# Properties predicted by machine learning for possibly hypothetical materials (not first-principles results)

Calculations on the diamond-structured C (111)–Pd (111) interface with ML-r²SCAN+rVV10 (remark: this method failed a lab check) yield an interfacial work of adhesion (bounded above by 2γ of the metal) of 2.05 J m⁻².
Calculations on Re(0001) on Si2N2O(010) (sinoite structure) with ML-r²SCAN+rVV10 (remark: this method failed a lab check) yield an interfacial work of adhesion (bounded above by 2γ of the metal) of 2.50 J m⁻².
With ML-r²SCAN+rVV10, we obtain for the BiOCl (001)–RuAl (110) interface (remark: this method failed a lab check) an interfacial work of adhesion (bounded above by 2γ of the metal) of 0.53 J m⁻².
With ML-r²SCAN+rVV10, we obtain for the YPO4 (100)–TiN (001) interface (remark: this method failed a lab check) an interfacial work of adhesion (bounded above by 2γ of the metal) of 0.77 J m⁻².
Calculations on the Sr2TiO4 (001)–Sr (111) interface with ML-r²SCAN+rVV10 (remark: this method failed a lab check) yield an interfacial work of adhesion (bounded above by 2γ of the metal) of 0.85 J m⁻².
With ML-r²SCAN+rVV10, we obtain for TiAl(101) on NbC(110) (rock salt structure) (remark: this method failed a lab check) an interfacial work of adhesion (bounded above by 2γ of the metal) of 4.01 J m⁻².
With ML-r²SCAN+rVV10, we obtain for the Ti5Si3 (10−10)–Sc (0001) interface (remark: this method failed a lab check) an interfacial work of adhesion (bounded above by 2γ of the metal) of 3.05 J m⁻².
Calculations on the B-ended AlB2 (0001)–Pd (111) interface with ML-r²SCAN+rVV10 (remark: this method failed a lab check) yield an interfacial work of adhesion (bounded above by 2γ of the metal) of 3.90 J m⁻².
Calculations on the YB6 (111)–CuPd (110) interface with ML-r²SCAN+rVV10 (remark: this method failed a lab check) yield an interfacial work of adhesion (bounded above by 2γ of the metal) of 2.58 J m⁻².
With ML-r²SCAN+rVV10, we obtain for the NiGe (011)–Cu (111) interface (remark: this method failed a lab check) an interfacial work of adhesion (bounded above by 2γ of the metal) of 2.53 J m⁻².
Calculations on the Ta-ended Ta2N (0001)–Sr (111) interface with ML-r²SCAN+rVV10 (remark: this method failed a lab check) yield an interfacial work of adhesion (bounded above by 2γ of the metal) of 0.86 J m⁻².
Calculations on the PtSi (011)–Bi (0001) interface with ML-r²SCAN+rVV10 (remark: this method failed a lab check) yield an interfacial work of adhesion (bounded above by 2γ of the metal) of 0.62 J m⁻².